Estimates for ideal, clean interfaces

According to ML-estimated r²SCAN+rVV10, I4/mmm ZrAl3(001) on Pnma SrRuO3(010) has a work of separation of 4.7 J/m².

According to ML-estimated r²SCAN+rVV10, Pm-3m HfRu(111) on R-3c Al2O3(0001) (remark: this method failed a lab check: work of separation) has a work of separation of 3.5 J/m².

At the ML-estimated r²SCAN+rVV10 level, the Ti$_{3}$O (0001)/V$_{2}$GaC (0001) interface shows a work of separation of 5.2 J/m².

According to ML-estimated r²SCAN+rVV10, the Y$_{2}$C$_{3}$ (110)/ZrAl$_{3}$ (001) interface has a work of separation of 2.3 J/m².

According to ML-estimated r²SCAN+rVV10, the Ti$_{2}$InN (0001)/NaHoS$_{2}$ (10$\bar{1}$4) interface (remark: this method failed a lab check: work of separation) has a work of separation of 1.9 J/m².

At the ML-estimated r²SCAN+rVV10 level, the V$_{3}$Sb (111)/HfRu (111) interface shows a work of separation of 4.6 J/m².

According to ML-estimated r²SCAN+rVV10, the MgSe$_{2}$ (100)/SrMg$_{2}$Sb$_{2}$ (10$\bar{1}$1) interface has a work of separation of 0.6 J/m².

According to ML-estimated r²SCAN+rVV10, the HoTe (100)/ZnF$_{2}$ (100) interface (remark: this method failed a lab check: work of separation) has a work of separation of 1.2 J/m².

According to ML-estimated r²SCAN+rVV10, the RuO$_{2}$ (110)/ScNiBi (110) interface (remark: this method failed a lab check: work of separation) has a work of separation of 2.6 J/m².

According to ML-estimated r²SCAN+rVV10, the Au (110)/PrPt$_{2}$ (110) interface has a work of separation of 2.9 J/m².

At the ML-estimated r²SCAN+rVV10 level, the Na$_{2}$O (111)/BaO$_{2}$H$_{2}$ (001) interface shows a work of separation of 0.8 J/m².

At the ML-estimated r²SCAN+rVV10 level, the CdTe (110)/RbLaO$_{2}$ (10$\bar{1}$4) interface shows a work of separation of 0.5 J/m².

At the ML-estimated r²SCAN+rVV10 level, Cmcm V2B3(010) on Pm-3m SrMg(111) shows a work of separation of 2.4 J/m².

At the ML-estimated r²SCAN+rVV10 level, the Ca (100)/ThSe (100) interface shows a work of separation of 0.8 J/m².

According to ML-estimated r²SCAN+rVV10, the LaGa$_{2}$ (0001)/ε-GaSe (0001) interface (remark: this method failed a lab check: work of separation) has a work of separation of 1.4 J/m².

At the ML-estimated r²SCAN+rVV10 level, the LuRh$_{2}$ (111)/Pb (111) interface shows a work of separation of 2.5 J/m².

According to ML-estimated r²SCAN+rVV10, the Ta$_{2}$Si (101)/CuAl (001) interface has a work of separation of 3.5 J/m².

At the ML-estimated r²SCAN+rVV10 level, the Ta$_{5}$B$_{6}$ (010)/BaSiF$_{6}$ (10$\bar{1}$0) interface (remark: this method failed a lab check: work of separation) shows a work of separation of 0.5 J/m².

According to ML-estimated r²SCAN+rVV10, the hexagonal La (0001)/LaSeF (0001) interface (remark: this method failed a lab check: work of separation) has a work of separation of 1.3 J/m².

At the ML-estimated r²SCAN+rVV10 level, the Y$_{2}$C$_{3}$ (100)/LiOH (001) interface (remark: this method failed a lab check: work of separation) shows a work of separation of 1.1 J/m².

At the ML-estimated r²SCAN+rVV10 level, the CsF (100)/LaOF (100) interface shows a work of separation of 0.5 J/m².

According to ML-estimated r²SCAN+rVV10, the NiB (010)/Hf$_{2}$N$_{2}$S (01$\bar{1}$1) interface (remark: this method failed a lab check: work of separation) has a work of separation of 1.2 J/m².

At the ML-estimated r²SCAN+rVV10 level, the ZrSiS (001)/ScPd$_{3}$ (100) interface shows a work of separation of 1.9 J/m².

According to ML-estimated r²SCAN+rVV10, the TiW (110) [bcc (110)]/LaGaO$_{3}$ (100) interface (remark: this method failed a lab check: work of separation) has a work of separation of 2.9 J/m².

According to ML-estimated r²SCAN+rVV10, the PaN (100)/NbRu (101) interface has a work of separation of 3.3 J/m².

According to ML-estimated r²SCAN+rVV10, the interface between RuAl (110) and LiTaO$_{3}$ (11$\bar{2}$0) (lithium niobate structure) (remark: this method failed a lab check: a work of adhesion's change between two substrates) has a work of separation of 2 J/m².

At the ML-estimated r²SCAN+rVV10 level, the Nb$_{21}$S$_{8}$ (100)/Zr$_{3}$Al$_{3}$C$_{5}$ (0001) interface shows a work of separation of 2.6 J/m².

According to ML-estimated r²SCAN+rVV10, the TaO$_{2}$ (100)/K (111) interface has a work of separation of 1 J/m².

According to ML-estimated r²SCAN+rVV10, R-3m PtCoO2(0001) on R-3m RbErS2(10-14) (remark: this method failed a lab check: work of separation) has a work of separation of 2.1 J/m².

According to ML-estimated r²SCAN+rVV10, the Fe$_{2}$B (101)/CuAu$_{3}$ (110) interface has a work of separation of 3.2 J/m².

According to ML-estimated r²SCAN+rVV10, Pnma SrRuO3(100) on R-3 MnTiO3(01-12) (remark: this method failed a lab check: work of separation) has a work of separation of 1.6 J/m².

At the ML-estimated r²SCAN+rVV10 level, the Nb$_{3}$B$_{4}$ (101)/MnF$_{2}$ (100) interface (remark: this method failed a lab check: work of separation) shows a work of separation of 1.7 J/m².